Estimates, from a fitted model

ML-estimated average volume per atom [Å³]
Ni2PdO4: 10.28
Ba4ScCu3O9: 15.05
Li2Y2Tl2STe4: 28.6
Co2NO4V (C2/c, #15): 11.96
K3SmIn3B12Se12I: 23.8
Li2Fe2SnTe2S3: 22.6
Cs2GdGaSi4O12: 15.94
Cd7Ni3: 18.04
As2H2S4Cl4O: 22.4
NaCuH4Pd5O7: 10.68
NdAgCl4: 25.0
RbTe13: 35.5
Lu3Ir2Sn7: 22.4
NaMn3FeO5: 10.96
ZnNi2(VO4)2: 11.11
SrH2SeWO6: 13.21